Predictions of a model fitted to DFT.

When a substitutional sulfur impurity at the phosphorus site in P14 Sn1 Zn1 (Pnma, orthorhombic) is calculated with ML-DD-RSH-CAM (remark: further charges may be stable), the (0/-) thermodynamic transition level above the valence band edge is 1.57 eV.

When the junction between Ga0.75In0.25N and Al0.8125In0.1875N, coherently strained to (10−10)-oriented AlN is calculated with ML-HSE06 + spin-orbit coupling (remark: this method failed a lab check), the band offset VBM(In0.25Ga0.75N) − VBM(In0.1875Al0.8125N) is 0.64 eV.

When Mg2Sn (110) grown on rhombohedral InSe (0001) is calculated with ML-r²SCAN+rVV10 with HSE06 band edges, the band offset VBM(Mg2Sn) − VBM(InSe) is 1.44 eV.

We ran ML-DFT-r2SCAN on Al1 Ba1 Pd2 (P6_3/mmc, hexagonal) and found that its plasma frequency ωp is 4.75 eV.

We ran ML-DFT-r2SCAN on a dilute Ag dopant in W (Im-3m, cubic) and found that its dissolution energy from the elemental solute is 2.68 eV.

We ran ML-DFT-r2SCAN on Co2 Ir1 Ti3 (P-3m1, trigonal) and found that its plasma frequency ωp is 3.23 eV.

When Rh1 Te8 V3 (C2/m, monoclinic) is calculated with ML-r²SCAN+rVV10, the shear modulus G is 17.3 GPa.

When the (110) Cd1 Mg2 Sb2 surface (Ibca, orthorhombic) (from the bulk band edges) is calculated with ML-DFT-r2SCAN, the VBM depth below vacuum is 4.52 eV.

We ran ML-r²SCAN+rVV10 on AgCd2GaS4 (010)/AlInP2 (001) [zincblende (100)] (remark: this method failed a lab check) and found that its interfacial work of separation is 0.81 J m⁻².

When the (10-13) Ag1 Lu1 Te2 surface (P3m1, trigonal) is calculated with ML-DFT-r2SCAN, the E_surf is 0.33 J m⁻².

We ran ML-DFT-HSE06 on Br on O's site in La6WO12 (R-3) (remark: further charges may be stable) and found that its (+/0) thermodynamic transition level above the valence band edge is 3.65 eV.

When the junction between AlSb0.5625As0.4375 and Ga0.4375Al0.5625Sb, coherently strained to (001)-oriented InP is calculated with ML-HSE06 + spin-orbit coupling (remark: this method failed a lab check), the band offset VBM(AlAs0.4375Sb0.5625) − VBM(Al0.5625Ga0.4375Sb) is -0.63 eV.

When As1 O6 Sr2 Y1 (P2/m, monoclinic) is calculated with ML-DFT-r2SCAN, the conduction-band effective mass is 0.56 m₀.

We ran ML-DFT-r2SCAN on the interchange of one Se atom and one Zn atom in O1 Se1 Zn2 (P4_12_12, tetragonal) (charge: 0) and found that its swap energy ΔE_swap for two nearby atoms is 4.84 eV.

We ran ML-DFT-r2SCAN on Cd1 Hf1 Ni4 (F-43m, cubic) and found that its predicted E_gap is 0.00 eV.

When monolayer PbI2 supported on Tl (10-10) is calculated with ML-r²SCAN+rVV10 with HSE06 band edges (remark: this method failed a lab check), the barrier height ΦBn is -0.39 eV.